Calculated results with some random noise added

Crystal; Symmetry; System; Theory; Remark; Result
Hf0.5Zr0.5O2 in hafnia's polar orthorhombic form, with Hf and Zr in alternate (001) planes; -; V_O defect and C at a site normally held by O on neighbouring sites; approximate HSE06; -; binding energy (positive if they attract) (C_O(+1) + v_O(+2) → C_O–v_O(+3)) 0.86 eV
hafnon, HfSiO4; -; Ti_Hf substitution beside F on the O site; approximate HSE06; -; binding energy, neutral complex from neutral partners 2.46 eV
β-Ga2O3; -; Mg on Ga's site next to a vacancy of Ga; approximate HSE06; "Mg_Ga–v_Ga(0) can rearrange into a lower defect; Mg_Ga–v_Ga can rearrange into a lower defect; v_Ga can rearrange into a lower defect"; binding energy of the neutral pair 0.34 eV
silicon; -; Sn_Si-F_i pair; approximate HSE06; -; binding energy (attraction positive) for Sn_Si(0) + F_i(-1) → Sn_Si–F_i(-1) 0.15 eV
LiTaO3; R3c; Pd migration by the interstitial mechanism, rhombohedral, charge 0; approximate r2SCAN; In r2SCAN a form with the displaced host atom further from the guest, or the host further rearranged, lies up to 0.4 eV below the lowest compact form; activation energy for migration (within the (0 0 1) plane) 0.78 eV
zinc-blende BAs; -; vacant boron site; approximate HSE06; -; ε(-1/-2) − E_V 1.45 eV
Si3N4; -; Sb_i, q = +1, β-phase; approximate r2SCAN; -; migration barrier (along [0 0 1]) 0.49 eV
monoclinic HfO2; P21/c; Nb substituting for Hf as a nearest neighbour of one N atom in place of a host O atom; approximate HSE06; -; E(0/-1) − E_VBM 3.88 eV
BN; F-43m; H_i-H_i complex; approximate HSE06; -; binding energy for all-neutral constituents 3.9 eV
tetragonal SrTiO3; -; oxygen vacancy beside lanthanum in place of one strontium atom; approximate HSE06; "sensitive to the host's soft mode; the perfect host can distort, which the reference lacks"; neutral-state association energy 0.91 eV
cubic Sc2O3; Ia-3; nearest-neighbour pair of the V_Sc defect and a single O vacancy; approximate HSE06; the host may rearrange around v_O–v_Sc(+2); ε(+2/-1) − E_V 1.23 eV
bulk 2H-MoS2; -; interstitial H in charge state +1; approximate HSE06; -; activation energy for migration (within the (0 0 1) plane) 0.22 eV
fluorite CaF2; -; Y_Ca-Y_Ca pair; approximate HSE06; "the host may rearrange around Y_Ca–Y_Ca(-1); the host may rearrange around Y_Ca(-1)"; binding energy for Y_Ca(-1) + Y_Ca(0) → Y_Ca–Y_Ca(-1) 1.3 eV
orthorhombic Si2N2O; -; nearest-neighbour pair of substitutional N on the O site and one F atom in place of a host O atom; approximate HSE06; -; binding energy for F_O(+1) + N_O(-1) → F_O–N_O(0) 1.11 eV
α-quartz SiO2; P3221; one C atom in place of a host O atom in the first coordination shell of substitutional C on the Si site; approximate HSE06; -; binding energy of the neutral pair 2.19 eV
monoclinic ZrO2; -; substitutional Ga on the Zr sublattice; approximate HSE06; "the host may rearrange around Ga_Zr(+1); the host may rearrange around Ga_Zr(+2)"; depth of the +2/+1 level below the CBM 5.04 eV
4H-SiC; -; nearest-neighbour configuration of Ti on the Si sublattice and O on the C sublattice; approximate HSE06; -; ε(+1/0) − E_V 1.84 eV
anatase TiO2; -; substitutional Sc on the Ti sublattice diffusing with a Ti vacancy carrying total charge -5; approximate r2SCAN; The guest and the vacancy have formal charges of one sign, so they may repel, and be kept together only by the definition; energy barrier for diffusion (excluding formation) (within the (1 0 -1) plane) 2.31 eV
zinc-blende SiGe; -; V_Si-O_i complex, an ordered alloy; approximate HSE06; v_Si–O_i(0) can rearrange into a lower defect; energy gain upon v_Si(0) + O_i(0) → v_Si–O_i(0) 1.43 eV
θ-Al2O3; -; interstitial H; approximate HSE06; -; thermodynamic charge transition level (+1/-1) from the valence band 3.54 eV
wurtzite AlN; -; empty N lattice site and a single Hf atom replacing Al on neighbouring sites; approximate HSE06; -; binding energy associated with Hf_Al(+1) + v_N(+1) → Hf_Al–v_N(+2) -0.37 eV
InGaZnO4; P2/m; Al-on-Zn substitution immediately neighbouring the V_Zn defect, an ordered alloy; approximate HSE06; "the host may rearrange around Al_Zn–v_Zn(+2); a lower state of Al_Zn–v_Zn(+2) may be missing"; distance of the +2/-1 level below the conduction band 2.3 eV
diamond; -; single O atom replacing C adjacent to one B atom in place of a host C atom; approximate HSE06; -; binding energy (positive if they attract) (B_C(-1) + O_C(-1) → B_C–O_C(-2)) 0.72 eV
2H-WS2; P63/mmc; Nb on the W site beside a C_S substitution; approximate HSE06; -; energy lowering upon pairing, C_S(0) + Nb_W(-1) → C_S–Nb_W(-1) -0.14 eV
rock-salt MgO; -; F substituting O and migrating via a O vacancy [+1]; approximate HSE06; At the highest saddle the closed shell isn't the lowest electronic state; kinetic barrier to long-range diffusion (in all three dimensions) 4.4 eV
ZnSe; F-43m; Sn_Zn-V_Zn pair with charge 0, zinc-blende; approximate HSE06; -; hopping barrier for long-range diffusion (in all three dimensions) 0.75 eV
zinc-blende GaAs; -; interstitially diffusing Hf, q = +1, unpaired electrons: 3; approximate r2SCAN; "The search reached its limit of time before it had tried every likely hop, so a lower path is likelier than usual; If the spin changes on the way, to 1 unpaired electrons, the barrier in r2SCAN could be as low as 0.88 eV"; activation energy for migration (in all three dimensions) 1.74 eV
AlAs; -; Fe substituting Al and migrating via a Al vacancy, q = -3, zinc-blende, unpaired electrons: 5; approximate r2SCAN; -; migration barrier (in all three dimensions) 1.8 eV
TiN; Fm-3m; nickel migration by the vacancy mechanism, rock-salt, on Ti's site, paired with a vacancy of Ti; approximate r2SCAN; -; energy barrier for diffusion (excluding formation) (in all three dimensions) 2.81 eV
germanium; -; complex of the In_Ge substitutional defect and P on the Ge sublattice at nearest-neighbour separation; approximate HSE06; -; complex binding energy, In_Ge(-1) + P_Ge(+1) → In_Ge–P_Ge(0) 0.59 eV
Pt; Fm-3m; Pd_Pt + V_Pt complex, fcc; approximate r2SCAN; -; migration enthalpy (in all three dimensions) 1.34 eV